ML-HSE06 hybrid DFT predicts that SrAlSnN3 (Cc) has a predicted band gap of 2.92 eV.
ML-r2SCAN meta-GGA gives the (001) face of BeSnP2 (I-42d, #122) a surface energy of 1.07 J/m2.
ML-r²SCAN on a learned potential's paths predicts that Ba migration by the interstitial mechanism in Ba3GaSi2 (Pnma) (path: the easiest) has a migration barrier of 0.42 eV.
ML-r²SCAN with HSE06's shift predicts that 77.3SiO2-14.7B2O3-8Al2O3 glass (mol%) (remark: a learned potential made the glass; this method failed a lab check) has a predicted Tauc gap of 7.56 eV.
ML-r²SCAN+rVV10 with HSE06 band edges predicts that Ba on Se's site in NaSmSe2 (R-3m) (remark: further charges may be stable; 4f levels left out) has a transition level above valence band (0/-1) of 2.50 eV.
ML-r²SCAN+rVV10 predicts that SrGeO2 (P2_1/m, #11) (temperature: 300) has a mean lattice thermal conductivity with one isotope of each element at 300 K by the Boltzmann equation in r2SCAN of 5.0 W/(m K).
ML-HSE06 hybrid DFT gives MnNaF3 (I4/mmm, #139) an electronic permittivity of 2.07.
ML-HSE06 hybrid DFT predicts that Ga2BAs3O12 (P6_3/m, #176) has a predicted band gap of 5.39 eV.